Estimates for ideal, clean interfaces

With ML-predicted r2SCAN+rVV10, we obtain for the ScB2(0001)/ZrMo2(111) interface a separation work of 7.89 J/m2.
With ML-predicted r2SCAN+rVV10, we obtain for the TbMg(100)/YScO3(100) interface (remark: this method failed a lab check: work of separation) a separation work of 1.86 J/m2.
With ML-predicted r2SCAN+rVV10, we obtain for the LiPd(10-11)/V3B2(110) interface a separation work of 3.28 J/m2.
With ML-predicted r2SCAN+rVV10, we obtain for Fm-3m HfN(100) on Fm-3m CsH(110) (remark: this method failed a lab check: work of separation) a separation work of 0.86 J/m2.
Calculations on Immm CsS(101) on Pbca HfO2(011) with ML-predicted r2SCAN+rVV10 yield a separation work of 0.74 J/m2.
Calculations on the Zr2Si(001)/Sr3SiO5(101) interface with ML-predicted r2SCAN+rVV10 (remark: this method failed a lab check: work of separation) yield a separation work of 1.78 J/m2.
Calculations on the Ba2TiO4(001)/Bi2OS2(001) interface with ML-predicted r2SCAN+rVV10 yield a separation work of 0.56 J/m2.
Calculations on P63/mmc Ru(0001) on C2/m Ni3Sn4(001) with ML-predicted r2SCAN+rVV10 yield a separation work of 3.45 J/m2.